Machine-learning estimates for possibly hypothetical materials.

| compound | symmetry | case | theory | remark | result |
|---|---|---|---|---|---|
| Zr8O8TeSe7 | R3 | Te_Zr + Zr_Te antisite pair, charge: 0 | ML-r2SCAN | - | defect formation energy E_form of a closely spaced antisite pair 5.99 eV |
| film of a-MgHfO3 on SiGe | - | - | ML-r2SCAN with hybrid band edges | a learned potential made the glass; this method failed a lab check | CBO (insulator relative to the semiconductor) 2.19 eV |
| AgMg(110) on Sc2Si2O7(110) (thortveitite structure) | - | - | ML-r2SCAN+rVV10 | this method failed a lab check | interface separation energy 0.76 J m⁻² |
| ZrNiSi3O9 | P422 | at 300 K | ML-r2SCAN | - | lattice contribution to thermal conductivity in the isotopically pure limit 5.2 W/(m·K) |
| DyV2Ga4 (100) surface | I4/mmm | - | an ML model of the study of adsorption in HSE06+D4 (starting from r2SCAN's structures) | - | ΔE_H* (HSE06+D4) -0.92 eV |
| Fd-3m LaNi2(111)/P213 rhodium silicide (111) junction | - | - | ML-r2SCAN+rVV10 | this method failed a lab check | work of separation per unit area 3.54 J m⁻² |
| BaRhIn4 | Cmcm | - | ML-r2SCAN | - | plasma frequency ω_p 4.24 eV |
| Cmcm CrB(010) on Fm-3m Ag(100) | - | - | ML-r2SCAN+rVV10 | this method failed a lab check | work of separation per unit area 2.75 J m⁻² |
| Ba2MgCl6 | P212121 | - | ML-HSE06 | - | ε_∞ 2.99 |
| La2AuInO5 | Cmc21 | - | ML-r2SCAN+rVV10 | - | CBM effective mass 0.67 m₀ |
| Hf3Mo | Fm-3m | - | ML-PBEsol | - | room-temperature resistivity 46.1 μΩ-cm |
| amorphous Sn65Ti32Ba3 oxide | - | - | ML-r2SCAN+rVV10 | a learned potential made the glass | mass density (ρ) 5.77 g/cc |
| amorphous B4H (mass density 1.725 g cm⁻³) | - | - | ML-r2SCAN+rVV10 | a learned potential made the glass | Young's modulus of elasticity 151 GPa |
| Tl2Cd3Br8 | C2/m | - | ML-HSE06 | - | estimated energy band gap 3.76 eV |
| CdAl2SnP4 | I-42m | - | ML-r2SCAN | - | elastic shear modulus 41.3 GPa |
| Ni3MoAs3 | Cm | - | ML-r2SCAN+rVV10 | - | incompressibility 156 GPa |